At the ML-HSE06 hybrid DFT level, cubic Cd₃ZnSe₄ (100) in P4̄3m, No. 215 (from the bulk band edges) shows an electron affinity of 4.2 eV.
According to ML-r2SCAN meta-GGA, tetragonal Ni₂GaAl in P4/mmm, No. 123 has a hydrostatic bulk modulus of 179 GPa.
At the ML-r²SCAN+rVV10 level, monoclinic SbCs₂S₆ in C2/m, No. 12 shows an elastic constant (C12) of 12 GPa.
According to ML-r²SCAN+U, rhombohedral PbCaF₆ in R3̄, No. 148 has an estimated least direct gap slope with log volume of -0.2 eV.
According to ML-r2SCAN meta-GGA, Ni2NbSc in P63/mmc has a resistivity times mean free path along best axis of 15 ×10⁻¹⁶ Ω m².
At the ML-r2SCAN meta-GGA level, ThPdRh in P-62m shows an interband ε2 (1.25 eV) of 23.
At the ML-r2SCAN meta-GGA level, orthorhombic Hf₂ZrRhSn₂Be₃ in Amm2, No. 38 shows a width of hyperbolic range of 0.00 eV.
According to ML-r²SCAN+rVV10, R3̄m KSmS₂ (0001)/P3̄m1 HfS₂ (0001) has an interface dipole of -2.9 eV.
According to ML-HSE06 hybrid DFT, monoclinic BiGaTe in Cm, No. 8 has a refractive index of 3.3.
At the ML-HSE06 with spin–orbit coupling level, the In₀.₉₃₇₅Ga₀.₀₆₂₅As₀.₃₇₅P₀.₆₂₅/Al₀.₅₆₂₅Ga₀.₄₃₇₅As₀.₂₅Sb₀.₇₅ interface, strained to InP (001) shows an estimated second layer's gap of 1.2 eV.
At the ML-r2SCAN meta-GGA level, tetragonal Ba₈FeMn₃Ge₈O₄S₂₄ in I4̄, No. 82 shows a magnetisation of 0.04 T.
At the ML-r²SCAN and HSE06 level, NaCa2EuF8 in I4/mmm shows a birefringence of 0.01.
At the ML-r2SCAN meta-GGA level, tetragonal YPd₄Ge₆ in I4̄2m, No. 121 shows a universal anisotropy index of 1.9.
At the ML-r2SCAN meta-GGA level, tetragonal KZnGaF₆ in P4₂nm, No. 102 shows an electron mass (in the ab plane) of 0.5 m_e.
According to ML-r²SCAN+rVV10, LaSmSb in P4/nmm has a highest plasma frequency of 3.4 eV.
At the ML-r2SCAN meta-GGA level, orthorhombic SrInAlGe in Pmmm, No. 47 shows an interband ε2 (1 eV) of 36.
At the ML-r²SCAN+U level, rhombohedral RbCo(PO₄)₂ in R3̄, No. 148 shows an estimated gap slope with log volume of -0.1 eV.
According to ML-r2SCAN meta-GGA, CaLa6ThC10 in P2/m has a Poisson ratio of 0.30.
At the ML-r2SCAN meta-GGA level, monoclinic CuLiO₃ in Cc, No. 9 shows a volume of 9.6 Å³/atom.
At the ML-HSE06 hybrid DFT level, cubic Nd₂Pt₂O₇ (331) in Fd3̄m, No. 227 (from the bulk band edges) (remark: 4f levels left out) shows an electron affinity of 3.3 eV.
According to ML-r²SCAN+rVV10 shifted to the HSE06 gap, rhombohedral Ca₅Cd₃O₈ in R3̄m, No. 166 has an onset of direct absorption at 10 per μm of 4.7 eV.
According to ML-r2SCAN meta-GGA, Nb2Cu3Al in P63/mmc has a universal anisotropy index of 0.04.
According to ML-r2SCAN meta-GGA, monoclinic MnAu₂Zn₂ in C2/m, No. 12 has a volume of 16 Å³/atom.
At the ML-r²SCAN+U shifted to the HSE06 gap level, BaCu3V2O8(OH)2 in R-3m shows a refractive index at 589 nm (along c) of 2.0.